Task: estimate the ML-r2SCAN+U+rVV10 result for the (100) surface of Y3Fe2Al3O12 (space group Ia-3d).
Answer: surface energy 2.12 J/m²

Q: What does ML-r²SCAN give for a (101)-oriented Al8Fe3Sn5AsN12 surface (space group Pm, #6)?
A: The surface energy is 1.27 J/m².

Task: estimate the ML-r²SCAN result for a (210)-oriented LaTcSb3 surface (space group Pbcm, #57).
Answer: surface energy 0.83 J/m²

Task: estimate the ML-r2SCAN+rVV10 result for a (110)-oriented Ga2AsP surface (space group Pmc21, #26).
Answer: surface energy 0.85 J/m²

Task: estimate the ML-r²SCAN result for the (102) surface of KCu4Se3 (space group P4/mmm).
Answer: surface energy 0.25 J/m²

Task: estimate the ML-r²SCAN result for the (105) surface of TaAuAl2 (space group P4/mmm).
Answer: surface energy 1.68 J/m²

Task: estimate the ML-r2SCAN+rVV10 result for the (001) surface of Ir2SiTe3 (space group P21).
Answer: surface energy 1.11 J/m²

Task: estimate the ML-r²SCAN result for a (10-11)-oriented VAl2 surface (space group P6422, #181).
Answer: surface energy 1.82 J/m²

Q: What does ML-r²SCAN give for a (0001)-oriented Ca3GaN3 surface (space group P63/m, #176)?
A: The surface energy is 0.73 J/m².

Q: What does ML-r²SCAN give for a (10-11)-oriented ScAlCr2S6 surface (space group R3, #146)?
A: The surface energy is 0.77 J/m².

Task: estimate the ML-r²SCAN result for the (011) surface of NiAuSn (space group Pnma).
Answer: surface energy 0.97 J/m²

Task: estimate the ML-r2SCAN+rVV10 result for a (001)-oriented Ti2CuPt2 surface (space group Immm, #71).
Answer: surface energy 2.26 J/m²

Task: estimate the ML-r²SCAN result for a (101)-oriented Hf2CrN2 surface (space group C2/m, #12).
Answer: surface energy 1.79 J/m²

Task: estimate the ML-r²SCAN result for a (101)-oriented NdAg2Si2 surface (space group I4/mmm, #139).
Answer: surface energy 1.35 J/m²

Task: estimate the ML-r²SCAN result for a (0001)-oriented Zr2CO2 surface (space group P-3m1, #164).
Answer: surface energy 0.70 J/m²

Q: What does ML-r²SCAN give for a (31-3)-oriented TiMn3 surface (space group Cm, #8)?
A: The surface energy is 1.99 J/m².

Q: What does ML-r²SCAN give for a (310)-oriented Sr2InIr2 surface (space group P4/mbm, #127)?
A: The surface energy is 0.84 J/m².

Q: What does ML-r2SCAN+rVV10 give for the (11-20) surface of Ta5Zr2 (space group R-3m)?
A: The surface energy is 2.45 J/m².

Q: What does ML-PBEsol give for a (0001)-oriented BeGaCu7Si8 surface (space group P-6m2, #187)?
A: The surface energy is 1.00 J/m².

Q: What does ML-r²SCAN give for the (0001) surface of TiOs3Al2 (space group P-3m1)?
A: The surface energy is 2.98 J/m².

Q: What does ML-PBEsol give for a (201)-oriented Pd4GaSi surface (space group Pnma, #62)?
A: The surface energy is 1.58 J/m².

Task: estimate the ML-r²SCAN result for a (01-12)-oriented Co9Pt surface (space group R-3m, #166).
Answer: surface energy 2.34 J/m²

Task: estimate the ML-r2SCAN+rVV10 result for a (100)-oriented BaCa3TiAs4 surface (space group P-43n, #218).
Answer: surface energy 0.79 J/m²

Task: estimate the ML-r²SCAN result for a (0001)-oriented Ba6Pt2Ag surface (space group R3, #146).
Answer: surface energy 0.30 J/m²